All results below come from a machine-learned surrogate that estimates what the named method would give; none is a calculation or measurement. Some random noise has been added.

Estimated r²SCAN dopant segregation energy for platinum at an interstitial site at an interface site in the LaB6/Si(001) stack (remark: an idealized interface): about -2.90 eV.
The value we adopt for the estimated r²SCAN interface segregation energy (lowest-energy interface site minus semiconductor bulk site) of zinc at a site normally held by Si at the boundary between SiGe(110) and a film of V5Si3 (remark: an idealized interface) is -1.3 eV.
Our estimated r²SCAN estimate of the dopant segregation energy for a single bismuth atom replacing Si at the interface of Si(110) with an overlayer of Nb3Sn (relaxed from COD 1523423) (remark: an idealized interface) is about -1.4 eV.
For bismuth at a site normally held by Si at the amorphous SiO2/SiGe3(001) interface (remark: an idealized interface; a learned potential made the glass), estimated r²SCAN gives the interfacial dopant segregation energy as about -0.24 eV.
Based on estimated r²SCAN, the segregation energy for an interface between TiPdGe and Si(001) containing an interstitial chlorine atom (remark: an idealized interface) is estimated at -3.1 eV.
If you need the segregation energy for an interstitial manganese atom at the interface of VSi2 on Ge(111) (remark: an idealized interface), estimated r²SCAN gives about -3.41 eV.
This section concerns arsenic on a host lattice site at the buried interface of Cr (bcc)-covered Ge(001) (remark: an idealized interface), whose segregation energy in estimated r²SCAN is -1.3 eV.
For a system consisting of the Cd (hcp)/Si(110) heterointerface hosting the Hf_i defect (remark: an idealized interface), the estimated r²SCAN dopant segregation energy (positive if the dopant prefers the semiconductor interior to every interface site) is about -2.0 eV.
This section concerns the chromium interstitial at the boundary between Si(110) and a film of CaSi (CrB type) (remark: an idealized interface), whose interface segregation energy (referenced to the dopant inside the semiconductor, negative if the best interface site attracts it) in estimated r²SCAN is -0.73 eV.
When tantalum at an interstitial site at the plane of contact between Ni3Ge (Cu3Au type) and Si(111) (remark: an idealized interface) is treated with estimated r²SCAN, the segregation energy (best interface site versus semiconductor bulk, negative values favour pile-up) is -1.52 eV.
The estimated r²SCAN prediction for the segregation energy of aluminum occupying one Si site at the buried interface of Ni2In3-covered Si(001) (remark: an idealized interface) is -1.6 eV.
The predicted segregation energy (minimum dopant energy over interface sites minus its energy within the semiconductor) for sulfur substituting for Si at the junction of amorphous SnO2 and Si(001) (remark: an idealized interface; a learned potential made the glass), using estimated r²SCAN, is -1.67 eV.
